Note: every value here is a machine-learned estimate of the named method's result; none was calculated or measured. Some random noise has been added.

For the interface between Ag(001) and rutile-type MgF2(100) containing Mn at 0.40 monolayer coverage (remark: this method failed a lab check: a work of adhesion's change between two substrates), the ML-r2SCAN+rVV10 work of separation after relaxation is 0.39 J/m².
For a layer of In(101) on a substrate of Al2O3(0001) (corundum structure) with B at an areal density of 8.9 nm^-2 sandwiched between them (remark: this method failed a lab check: a work of adhesion's change between two substrates), ML-r2SCAN+rVV10 gives the work of separation after relaxation as 1.1 J/m².
If you need the segregation energy (negative when the best interface site is more stable than a site inside the semiconductor) for a single Te atom replacing Si at the interface of ZrGe on Si(001) (remark: an idealized interface), ML-r2SCAN gives about -2.2 eV.
Checked the ML-HSE06 pair binding energy (neutral charge states, negative if unbound) for an extra B atom between lattice sites immediately neighbouring one Ni atom in an interstitial position in hafnon, HfSiO4 and got 1.3 eV.
For an interstitial Au atom located at the Si(110)/Cr3Si (A15) boundary (remark: an idealized interface), we find the ML-r2SCAN interface segregation energy (lowest-energy interface site minus semiconductor bulk site) to be -2.0 eV.
The value we adopt for the ML-r2SCAN minimum segregation energy (interface minus semiconductor interior, at the most favourable site) of one Au atom in an interstitial position at the interface of Si(001) with an overlayer of ZrOs (remark: an idealized interface) is -2.4 eV.
For Mg at a site normally held by Si paired with a single Be atom replacing Ge at nearest-neighbour distance in SiGe, ordered as zinc blende (the real alloy is random), ML-HSE06 gives the neutral binding energy (referenced to the two isolated neutral defects, positive if pairing is favoured) as 1.2 eV.
If ML-HSE06 is used for substitutional P on the Ca site in the first coordination shell of Bi at a site normally held by F in CaF2 (Fm-3m), the resulting neutral-pair binding energy is about 6.4 eV.
The value we adopt for the ML-r2SCAN segregation energy per atom (most stable interface position minus a position inside the semiconductor) of an extra O atom between lattice sites at the interface that Si(110) forms with NiP3 (remark: an idealized interface) is -0.1 eV.
